Formula	Functional	Remark	Work of interfacial separation [J/m2]
Sc₂O₃(100) (Ia-3)/NbIr₃(111) (Pm-3m) interface	ML-r2SCAN+rVV10	this method failed a lab check	1.93